Surrogate-model predictions

With ML-predicted r²SCAN+rVV10, we obtain for Cr₂AlC (0001) (P6₃/mmc) grown on CdGeAs₂ (110) (I4̄2d) (remark: this method failed a lab check: work of separation) a work of separation per unit area of 3.13 J/m2.
Calculations on P3121 IrGe4(0001) on P-3m1 CaMg2N2(0001) with ML-predicted r²SCAN+rVV10 (remark: this method failed a lab check: work of separation) yield a work of separation per unit area of 1.67 J/m2.
With ML-predicted r²SCAN+rVV10, we obtain for P-3m1 Mg3Sb2(0001) on R-3m Ba2NF(10-14) a work of separation per unit area of 1.25 J/m2.
With ML-predicted r²SCAN+rVV10, we obtain for an Al (111)/CaWO₄ (001) stack (remark: this method failed a lab check: a work of adhesion's change between two substrates) an interface separation energy of 0.49 J/m2.
With ML-predicted r²SCAN+rVV10, we obtain for Ni₃C (011̄2) (R3̄c) grown on FeAs₂ (010) (Pnnm) (remark: this method failed a lab check: work of separation) a work of separation per unit area of 2.86 J/m2.
Calculations on W (110) (Im3̄m) grown on As (0001) (R3̄m) with ML-predicted r²SCAN+rVV10 yield a work of separation per unit area of 2.28 J/m2.
With ML-predicted r²SCAN+rVV10, we obtain for I4/mmm WSi2(001) on P4/mmm FePt(101) a work of separation per unit area of 3.77 J/m2.
Calculations on Im-3m W(100) on I4/mcm Co2B(211) with ML-predicted r²SCAN+rVV10 yield a work of separation per unit area of 5.66 J/m2.
Calculations on Cu(001) on Zr-ended CaZrO3(010) (orthorhombic perovskite structure) with ML-predicted r²SCAN+rVV10 (remark: this method failed a lab check: a work of adhesion's change between two substrates) yield an interface separation energy of 1.28 J/m2.
Calculations on MnAs (101̄0) (P6₃/mmc) grown on AlTaO₄ (010) (Pbcn) with ML-predicted r²SCAN+rVV10 (remark: this method failed a lab check: work of separation) yield a work of separation per unit area of 0.44 J/m2.
Calculations on MoSe₂ (0001) (P6₃/mmc) grown on LuPO₄ (100) (I4₁/amd) with ML-predicted r²SCAN+rVV10 yield a work of separation per unit area of 0.39 J/m2.
Calculations on a Co (0001)/ZnF₂ (100) stack with ML-predicted r²SCAN+rVV10 (remark: this method has passed no lab check, and failed one on pairs that react) yield an interface separation energy of 0.62 J/m2.